Estimates for ideal, clean interfaces

ML-r2SCAN+rVV10 gives Zr$_3$GeO$_8$(001) covered by PtP$_2$(100) an ideal work of separation of 1.2 J m-2.
ML-r2SCAN+rVV10 predicts that LiGa(111) covered by LaRh$_2$(110) has an ideal work of separation of 2.3 J m-2.
ML-r2SCAN+rVV10 predicts that P63/mcm Ti5Si3(10-10) on P63/mmc Ru(10-10) has an ideal work of separation of 6 J m-2.
ML-r2SCAN+rVV10 gives Pm-3m PaIr3(100) on Pm-3m HfRu(110) an ideal work of separation of 5 J m-2.
ML-r2SCAN+rVV10 gives Nb(110) covered by Nb$_3$Te(110) an ideal work of separation of 4.4 J m-2.
ML-r2SCAN+rVV10 predicts that PrPt$_2$(100) covered by FePd(101) has an ideal work of separation of 3.1 J m-2.
ML-r2SCAN+rVV10 gives Na$_3$Sb(0001) covered by PbI$_2$(0001) [4H polytype] an ideal work of separation of 0.3 J m-2.
ML-r2SCAN+rVV10 gives I4/mmm NbPd3(112) on Cmmm Ta5B6(010) an ideal work of separation of 4.9 J m-2.
ML-r2SCAN+rVV10 gives Pd$_4$Se(100) covered by ZrNi$_3$(10-10) an ideal work of separation of 4.1 J m-2.
ML-r2SCAN+rVV10 gives Au(100) covered by fcc Co(110) an ideal work of separation of 3.3 J m-2.
ML-r2SCAN+rVV10 predicts that KBr(110) covered by GaP(110) has an ideal work of separation of 0.3 J m-2.
ML-r2SCAN+rVV10 predicts that BaGeF$_6$(01-12) covered by ThN(100) (remark: this method failed a lab check: work of separation) has an ideal work of separation of 1.4 J m-2.